Rough figures, taken from calculations and perturbed at random.

Approximate HSE06 + spin-orbit coupling puts the electron barrier from the first layer into the second for the In<sub>x</sub>Ga<sub>1−x</sub>P (x = 0.6875)–In<sub>0.0625</sub>Al<sub>0.9375</sub>As<sub>0.875</sub>Sb<sub>0.125</sub> heterointerface, strained to GaAs<sub>0.8125</sub>P<sub>0.1875</sub> (001) at about 0.2 eV.
Result for LaScO3/Sr0.5Pb0.5TiO3 on GdScO3(001) (remark: this method failed a lab check: barrier for electrons), approximate dielectric-dependent hybrid + spin-orbit coupling level, electron barrier from the first layer into the second: -2.71 eV.
The predicted electron barrier from the first layer into the second for the K<sub>x</sub>Na<sub>1−x</sub>NbO<sub>3</sub> (x = 0.5)–Ba<sub>x</sub>Ca<sub>1−x</sub>TiO<sub>3</sub> (x = 0.5) heterointerface, strained to PbZr<sub>0.25</sub>Ti<sub>0.75</sub>O<sub>3</sub> (001) (remark: this method failed a lab check: barrier for electrons), using approximate dielectric-dependent hybrid + spin-orbit coupling, is about 0.6 eV.
In the case of In0.6875Al0.3125As0.25Sb0.75/In0.5625Al0.1875Ga0.25As on GaSb(001), the electron barrier from the first layer into the second from approximate HSE06 + spin-orbit coupling is about -0.76 eV.
Property: electron barrier from the first layer into the second; system: the Ge<sub>1−x</sub>Sn<sub>x</sub> (x = 0.0625)–Si<sub>1−x</sub>Sn<sub>x</sub> (x = 0.125) heterointerface, strained to Ge (001); approximate HSE06 + spin-orbit coupling value: -0.43 eV.
If you need the electron barrier from the first layer into the second for GaSb/InAs0.75P0.25 on GaSb(001), approximate HSE06 + spin-orbit coupling gives about -0.74 eV.
Here the electron barrier from the first layer into the second for the AlN–Al<sub>x</sub>Ga<sub>1−x</sub>N (x = 0.25) heterointerface, strained to AlN (0001) is given by approximate HSE06 + spin-orbit coupling as about -1.06 eV.
System: the AlP–GaP heterointerface, strained to Al<sub>0.3125</sub>Ga<sub>0.6875</sub>P (001); functional: approximate HSE06 + spin-orbit coupling; electron barrier from the first layer into the second: about 0.70 eV.
